Machine-learning estimates, not calculations

InP (F-43m), vacancy-mediated Cl diffusion, zinc-blende, on P's site, paired with a vacancy of P, charge +3 / estimated HSE06 / migration energy 2.29 eV
In2O3, Sb_In–V_In pair in charge state -1, bixbyite / estimated r2SCAN / kinetic barrier to long-range diffusion 2.49 eV
CaF2 (Fm-3m), interstitial Au diffusion, fluorite-type, charge +3 / ML-HSE06 / kinetic barrier to long-range diffusion 2.35 eV
GaAs (F-43m), W interstitial, q = +2, zinc-blende / ML-HSE06 / rate-limiting migration barrier 1.28 eV
Ge, interstitial K atom, q = +1, diamond-cubic / surrogate r2SCAN / migration energy 1.32 eV
Ag (Fm-3m), vacancy-mediated platinum diffusion, fcc, on Ag's site, paired with a vacancy of Ag / ML-estimated r2SCAN / migration barrier 0.9 eV
wurtzite ZnO, +3 state of the Br_O-V_O pair / ML-estimated r2SCAN / activation energy for migration 1.69 eV
ZnS, interstitially diffusing Br, q = -1, zinc-blende / ML-predicted HSE06 / migration barrier 0.72 eV
monoclinic ZrO2, +1 state of interstitial Ni atoms / ML-r2SCAN / kinetic barrier to long-range diffusion 2.49 eV
ZnSe, C(i) in charge state 0, zinc-blende / estimated HSE06 / migration energy 1.11 eV
MoS2 (P63/mmc), +1 state of Cl interstitial, bulk 2H / ML-r2SCAN / migration enthalpy 0.72 eV
WSe2 (P63/mmc), Cu migration by the interstitial mechanism, bulk 2H, charge 0 / estimated HSE06 / diffusion barrier 0.57 eV